{"formula": "Pb2Ta2O7 (lead pyrotantalate)", "sg": "P2/c", "case": "(121) surface plane", "xc": "ML-r2SCAN", "ionization potential (IP) [eV]": 6.19}
{"formula": "CuGaSe4Zn2", "sg": "I-42m", "case": "(102) surface plane", "xc": "ML-r²SCAN+rVV10", "ionization potential (IP) [eV]": 5.35}